Estimates from a network trained on simulations for possibly hypothetical materials (not simulated directly)

YIrSn in No. 62
functional: ML-r2SCAN
remark: without LO-TO splitting
highest-frequency Γ mode without LO–TO splitting: 201 1/cm

NaCa3Sc3Nb6O16 in No. 12
functional: ML-r2SCAN+rVV10
electron effective mass: 2.10 m_e

Hg in Ag at 600 K
functional: ML-r2SCAN
grain-boundary segregation free energy ΔG_seg: -0.13 eV

CaPtF6(01-12) slab in No. 148, from the bulk band edges
functional: ML-HSE06
ionization energy: 9.54 eV

As2Se3 in C2/m, C on As's site
functional: ML-r2SCAN+rVV10 with HSE06 band edges
remark: further charges may be stable
(0/−1) level relative to the valence band maximum: 0.23 eV

amorphous gallium-indium-arsenic-tellurium (56 at.% Ga, 18 at.% In, 4 at.% As and 22 at.% Te)
functional: ML-r2SCAN+D3
remark: a learned potential made the glass
estimated band gap excluding tail states: 1.37 eV

Rb3Hg2NiF9 in Fmm2
functional: ML-r2SCAN+U
electron effective mass: 0.53 m_e

R-3 MgTiO3(0001) on Fm-3m SrO(100)
functional: ML-r2SCAN+rVV10
remark: this method failed a lab check
work of separation (WoS): 1.32 J m⁻²